# Neural-network predictions for materials that may not exist

[ML-r²SCAN] TiRu on F-terminated diamond(111): specific interface energy γi = -3.84 J/m2
[ML-r²SCAN+rVV10 with HSE06 band edges] Ia-3 AgSbF6(100) on P42/mnm SnO2(100): valence band offset of AgSbF₆ with respect to SnO₂ = 1.05 eV
[ML-r²SCANh] NPTiZn [P3m1, #156]: static dielectric constant ε0 = 69
[ML-r²SCAN] ordered Ta₃NiSn₃.₅Ge₁.₅B₇ [C2/m, #12], neutral boron vacancy defect, B-rich regime: defect formation enthalpy ΔHf = 1.61 eV
[ML-r²SCAN+rVV10] Pm-3m KZnF3(110) on P3221 SiO2(10-10) (remark: this method failed a lab check): W_sep = 2.52 J/m2
[ML-r²SCAN+rVV10] ML MoSe₂/WSi₂ (110) interface: unrelaxed W_sep = 0.84 J/m2
[ML-r²SCAN+rVV10] melt-quenched amorphous Ga₀.₈₄Si₀.₁₆O₁.₅₈ (remark: a learned potential made the glass): E-modulus = 102 GPa
[ML-r²SCAN] amorphous Fe43Co29B28 (remark: a learned potential made the glass): formation energy E_f = -0.02 eV atom⁻¹
[ML-r²SCAN] As₅LaW₂ [P4/mmm, #123], La–W exchange defect, charge: 0: energy cost of swapping two nearby atoms = 3.41 eV
[ML-r²SCAN] body-centered cubic molybdenum, isolated Cu solute atom: enthalpy of dissolution of the solute from its elemental form = 1.12 eV
[ML-r²SCAN] ScC6As [P63mc], (11-20) surface: specific surface energy = 0.29 J/m2
[ML-r²SCAN with HSE06 band edges] InO₃P [P2₁, #4], phosphorus-on-oxygen antisite defect (remark: further charges may be stable): (+/0) donor level above the valence band = 0.75 eV
[ML-r²SCAN with hybrid band edges] a-Y₂O₃–InGaAs₂ interface (remark: a learned potential made the glass; this method failed a lab check): conduction band offset of Y₂O₃ with respect to InGaAs₂ = 2.47 eV
[ML-LDA] Co₁₄Cr₃Cu₈Y₂₈(010) [Cmc2₁, #36]: specific surface energy = 1.23 J/m2
[ML-r²SCAN] wolfram [Im-3m, #229], isolated Rh solute atom: enthalpy of dissolution of the solute from its elemental form = 0.97 eV
[ML-r²SCAN] Au₃Pd₂Ti₄ [C2/m, #12]: intraband plasma frequency = 2.51 eV
[ML-r²SCAN+rVV10 with HSE06 band edges] Cmc21 SrBi2Ta2O9(110) on R-3c GaF3(01-12): valence band offset of SrBi₂Ta₂O₉ with respect to GaF₃ = 3.65 eV
[ML-r²SCAN] O₃SrZn₂ [Cmc2₁, #36]: G = 28.2 GPa
[ML-r²SCAN with HSE06 band edges] Nb₂O₉Sr₄ [P2₁/c, #14], niobium vacancy defect, in the growth environment that most promotes this defect (remark: further charges may be stable): defect formation enthalpy with the Fermi energy at midgap = 3.25 eV
[ML-r²SCAN+rVV10 with HSE06 band edges] Pbca HfO₂ (011) with a P6₃mc MgTe (11-20) overlayer: valence band offset of MgTe with respect to HfO₂ = 2.92 eV
[ML-HSE06 with spin–orbit coupling] Al₀.₆₂₅Ga₀.₃₇₅Sb/AlAs heterojunction, (001) orientation, at the in-plane lattice constant of InAs (remark: this method failed a lab check): valence band offset of Al₀.₆₂₅Ga₀.₃₇₅Sb with respect to AlAs = 0.63 eV
[an ML model of a dielectric-dependent hybrid with spin–orbit coupling] KTaO₃/KTa₀.₂₅Sb₀.₇₅O₃ heterojunction, (001) orientation, at the in-plane lattice constant of NdGaO₃ (remark: this method failed a lab check): valence band offset of KTaO₃ with respect to KTa₀.₂₅Sb₀.₇₅O₃ = 0.40 eV
[ML-r²SCAN+U] GaInO₃ [R3m, #160], Ga–In exchange defect, charge: 0: energy cost of swapping two nearby atoms = 0.00 eV
[ML-r²SCAN] Hf2ZnFe5IrPd [P4/nmm], (001) surface: specific surface energy = 1.83 J/m2